# A fitted model's guesses for possibly hypothetical materials

ML-r2SCAN+rVV10 shifted to the HSE06 gap run on CsK2Cl3 (space group P-3m1) finished: refractive index at 589 nm = 1.6
ML-r2SCAN+rVV10 shifted to the HSE06 gap run on FrTaCl6 (space group C2/c) finished: refractive index at 589 nm = 2.0
ML-r2SCAN+rVV10 shifted to the HSE06 gap run on In4S3 (space group Pnnm) finished: refractive index at 589 nm = 3.6
ML-r2SCAN shifted to the HSE06 gap run on Cs2LiScF6 (space group Fm-3m) finished: refractive index at 589 nm = 1.5
an ML model of an independent-particle absorption spectrum (r2SCAN, shifted to HSE06's gap) run on Sr2YTaN4 (space group P-421c) finished: refractive index at 589 nm = 2.5
ML-r2SCAN+rVV10 shifted to the HSE06 gap run on CeSrCl6 (space group C2/m) finished: refractive index at 589 nm = 1.9
an ML model of an independent-particle absorption spectrum (r2SCAN, shifted to HSE06's gap) run on Ni2PbS4 (space group R-3) finished: refractive index at 589 nm = 4.2
ML-r2SCAN shifted to the HSE06 gap run on Ca3BiAlO6 (space group P21/c) finished: refractive index at 589 nm = 2.1
ML-r2SCAN shifted to the HSE06 gap run on PbCa3V2O8Cl2 (space group Ibam) finished: refractive index at 589 nm = 2.1
ML-r2SCAN shifted to the HSE06 gap run on In2MgRhO6 (space group P21/c) finished: refractive index at 589 nm = 2.1
ML-r2SCAN shifted to the HSE06 gap run on RhSr4Pu3O12 (space group C2/m) finished: refractive index at 589 nm = 2.8
ML-r2SCAN shifted to the HSE06 gap run on Sc2Se2O (space group C2/m) finished: refractive index at 589 nm = 2.9
ML-r2SCAN+U shifted to the HSE06 gap run on Ca2LaRhO6 (space group P21/c) finished: refractive index at 589 nm = 2.3
ML-r2SCAN shifted to the HSE06 gap run on CaBe2Al2N4 (space group Cm) finished: refractive index at 589 nm = 2.2
ML-r2SCAN shifted to the HSE06 gap run on Sr2CaTa6O18 (space group Pmn21) finished: refractive index at 589 nm = 2.2
ML-r2SCAN shifted to the HSE06 gap run on Sr8Sb10O27 (space group R-3) finished: refractive index at 589 nm = 2.4
ML-r2SCAN shifted to the HSE06 gap run on Rb2PtF7 (space group C2/c) finished: refractive index at 589 nm = 1.7
ML-r2SCAN shifted to the HSE06 gap run on K6Np3Ta4PbO23 (space group Pm) finished: refractive index at 589 nm = 2.2
ML-r2SCAN shifted to the HSE06 gap run on Cs2LiRh3F12 (space group R-3m) finished: refractive index at 589 nm = 1.7
ML-r2SCAN+rVV10 shifted to the HSE06 gap run on Cd2Ge7H4NClF20 (space group Pnma) finished: refractive index at 589 nm = 1.6
ML-r2SCAN+rVV10 shifted to the HSE06 gap run on C24H22Cl2FeN6O2 (space group P-1) finished: refractive index at 589 nm = 1.9
ML-r2SCAN shifted to the HSE06 gap run on GdMg3O2(SeO3)2Cl (space group Pmmn) finished: refractive index at 589 nm = 1.8
ML-r2SCAN shifted to the HSE06 gap run on Ca2AgInF6 (space group R3) finished: refractive index at 589 nm = 1.7
ML-r2SCAN+rVV10 shifted to the HSE06 gap run on Ba2HfTe4 (space group Pbam) finished: refractive index at 589 nm = 3.3